ML estimates (not calculations)

formula	space group	system	functional	result
tetragonal PbGeO4	No. 109	at 300 K	ML-DFT (r2SCAN)	isotopically pure lattice thermal conductivity 8 W/(m K)
LiAlSi2As4	I-4	temperature: 300	ML-DFT (r2SCAN)	mean lattice thermal conductivity with one isotope of each element at 300 K by the Boltzmann equation in r2SCAN 30 W/(m K)
orthorhombic ThS2	No. 62	at 300 K	ML-DFT (r2SCAN)	isotopically pure lattice thermal conductivity 2.4 W/(m K)
Sc5CdBiS10	R3	temperature: 300	ML-r2SCAN+rVV10	mean lattice thermal conductivity with one isotope of each element at 300 K by the Boltzmann equation in r2SCAN 2.2 W/(m K)
monoclinic Mn3Mg11Ca3TeS16	No. 5	-	ML-r2SCAN+rVV10	mean lattice thermal conductivity with one isotope of each element at 300 K by the Boltzmann equation in r2SCAN 4 W/(m K)
rhombohedral Mn2ZnGeO6	No. 146	at 300 K	ML-r2SCAN+U	isotopically pure lattice thermal conductivity 7 W/(m K)
monoclinic Hg2Sb3I	No. 15	-	ML-r2SCAN+rVV10	mean lattice thermal conductivity with one isotope of each element at 300 K by the Boltzmann equation in r2SCAN 0.8 W/(m K)
monoclinic Hf4O7	No. 10	temperature: 300	ML-DFT (r2SCAN)	mean lattice thermal conductivity with one isotope of each element at 300 K by the Boltzmann equation in r2SCAN 8 W/(m K)
In6C3Br2	P21/c	-	ML-DFT (r2SCAN)	mean lattice thermal conductivity with one isotope of each element at 300 K by the Boltzmann equation in r2SCAN 1.0 W/(m K)
rhombohedral Al2GaScLa4O12	No. 148	-	ML-DFT (r2SCAN)	mean lattice thermal conductivity with one isotope of each element at 300 K by the Boltzmann equation in r2SCAN 4 W/(m K)
triclinic Sr3YMn3P4W2O23	No. 1	at 300 K	ML-r2SCAN+U	isotopically pure lattice thermal conductivity 1.4 W/(m K)
orthorhombic Rb2GeAs2	No. 72	-	ML-r2SCAN+rVV10	mean lattice thermal conductivity with one isotope of each element at 300 K by the Boltzmann equation in r2SCAN 1.2 W/(m K)
tetragonal PtMgTeO6	No. 102	at 300 K	ML-DFT (r2SCAN)	isotopically pure lattice thermal conductivity 27 W/(m K)
BeF2	P41212	at 300 K	ML-DFT (r2SCAN)	isotopically pure lattice thermal conductivity 4 W/(m K)
Zn2TiMoN4	Pc	at 300 K	ML-DFT (r2SCAN)	isotopically pure lattice thermal conductivity 13 W/(m K)
ZnGaBiSe15S4	P1	at 300 K	ML-r2SCAN+rVV10	isotopically pure lattice thermal conductivity 0.5 W/(m K)
MnCe2Se3S	Cm	at 300 K	ML-DFT (r2SCAN)	isotopically pure lattice thermal conductivity 1.5 W/(m K)
Li11N4H	P63mc	temperature: 300	ML-DFT (r2SCAN)	mean lattice thermal conductivity with one isotope of each element at 300 K by the Boltzmann equation in r2SCAN 4 W/(m K)
triclinic C17H12Cl2N2O2Pb	No. 2	-	ML-DFT (r2SCAN)	mean lattice thermal conductivity with one isotope of each element at 300 K by the Boltzmann equation in r2SCAN 1.1 W/(m K)
orthorhombic PuSr3Se7	No. 44	-	ML-r2SCAN+rVV10	mean lattice thermal conductivity with one isotope of each element at 300 K by the Boltzmann equation in r2SCAN 1.1 W/(m K)
cubic K2SiF6	No. 225	at 300 K	ML-DFT (r2SCAN)	isotopically pure lattice thermal conductivity 1.6 W/(m K)
orthorhombic SnAgNaTe2	No. 62	-	ML-r2SCAN+rVV10	mean lattice thermal conductivity with one isotope of each element at 300 K by the Boltzmann equation in r2SCAN 0.4 W/(m K)
orthorhombic La2SiO5	No. 63	-	ML-DFT (r2SCAN)	mean lattice thermal conductivity with one isotope of each element at 300 K by the Boltzmann equation in r2SCAN 2.5 W/(m K)
Ga4Ge3O12	Pmma	-	ML-DFT (r2SCAN)	mean lattice thermal conductivity with one isotope of each element at 300 K by the Boltzmann equation in r2SCAN 12 W/(m K)